## Ba$_{3}$PtS$_{3}$Se$_{3}$Zr [P3$_{2}$21]
ML-r²SCAN+rVV10 and r²SCAN results
electron Fröhlich coupling constant: 2.71

## FIn [Cmcm]
ML-r²SCAN+rVV10 and r²SCAN results
electron Fröhlich coupling constant: 1.43

## NPTe [Pbca]
ML-r²SCAN results
electron Fröhlich coupling constant: 0.49

## Hf$_{2}$O$_{9}$Zn$_{3}$Zr [C2/c]
ML-r²SCAN results
electron Fröhlich coupling constant: 1.86

## Ca12CrV7O32 [P1]
ML-r²SCAN results
electron Fröhlich coupling constant: 8.6

## Cd$_{3}$S$_{2}$Se [Fdd2]
ML-r²SCAN+rVV10 and r²SCAN results
electron Fröhlich coupling constant: 0.47

## AsInO$_{4}$ [P2/c]
ML-r²SCAN results
electron Fröhlich coupling constant: 1.17

## BiIn$_{3}$S$_{6}$ [Cm]
ML-r²SCAN+rVV10 and r²SCAN results
electron Fröhlich coupling constant: 1.30

## Ca$_{2}$HfO$_{4}$ [C2/m]
ML-r²SCAN results
electron Fröhlich coupling constant: 2.73

## CsO$_{3}$SbSr [P3]
ML-r²SCAN results
electron Fröhlich coupling constant: 4.3

## CsCa2(BO3)H2 [R32]
ML-r²SCAN results
electron Fröhlich coupling constant: 3.45

## BeTe$_{2}$Zn [Pna2$_{1}$]
ML-r²SCAN results
electron Fröhlich coupling constant: 0.44

## Fr7ScHg7F24 [C2/c]
ML-r²SCAN results
electron Fröhlich coupling constant: 4.4

## KMo$_{2}$N$_{12}$NbSi$_{6}$ [R32]
ML-r²SCAN results
electron Fröhlich coupling constant: 1.31

## Eu$_{2}$O$_{7}$Ti$_{2}$ [Fd$\bar{3}$m]
ML-r²SCAN results
electron Fröhlich coupling constant: 4.2

## FK$_{5}$Nd$_{4}$O$_{16}$Si$_{4}$ [I$\bar{4}$]
ML-r²SCAN results
electron Fröhlich coupling constant: 3.14

## Ge$_{4}$O$_{22}$Sr$_{4}$Ti$_{5}$ [P$\bar{1}$]
ML-r²SCAN results
electron Fröhlich coupling constant: 4.1

## BeO$_{9}$Sb$_{2}$Ta$_{2}$ [C2/c]
ML-r²SCAN results
electron Fröhlich coupling constant: 3.23

## Ag$_{2}$In$_{2}$S$_{6}$Zr [Cc]
ML-r²SCAN results
electron Fröhlich coupling constant: 1.13

## Y2AlSbO7 [Imma]
ML-r²SCAN results
electron Fröhlich coupling constant: 2.06

## BiDy$_{7}$O$_{45}$ScTm$_{21}$ [Pbca]
ML-r²SCAN results
electron Fröhlich coupling constant: 4.5

## LiO$_{3}$V [P$\bar{1}$]
ML-r²SCAN+rVV10 and r²SCAN results
electron Fröhlich coupling constant: 7.7

## O$_{5}$PSn$_{2}$ [P$\bar{1}$]
ML-r²SCAN results
electron Fröhlich coupling constant: 3.25

## KS$_{2}$Tb [R$\bar{3}$m]
ML-r²SCAN+rVV10 and r²SCAN results
electron Fröhlich coupling constant: 1.93

## Ga$_{2}$GeN$_{4}$Zn [I$\bar{4}$2m]
ML-r²SCAN results
electron Fröhlich coupling constant: 0.41

## BaSrGeO4 [P-1]
ML-r²SCAN results
electron Fröhlich coupling constant: 2.79

## Ag$_{2}$Li$_{2}$O$_{6}$SeTe [P2$_{1}$/c]
ML-r²SCAN results
electron Fröhlich coupling constant: 2.56

## Na2BiAcF8 [Pmmm]
ML-r²SCAN results
electron Fröhlich coupling constant: 6.2

## Al$_{3}$GaN$_{12}$P$_{6}$Se [P$\bar{1}$]
ML-r²SCAN results
electron Fröhlich coupling constant: 1.91

## AlLi$_{3}$O$_{8}$Si$_{2}$Zn [P2$_{1}$2$_{1}$2]
ML-r²SCAN results
electron Fröhlich coupling constant: 2.04

## La$_{2}$MoO$_{8}$Ti [Pnnm]
ML-r²SCAN results
electron Fröhlich coupling constant: 5.9

## Al$_{3}$Fe$_{3}$LuNdO$_{12}$ [P2$_{1}$]
ML-r²SCAN results
electron Fröhlich coupling constant: 6.9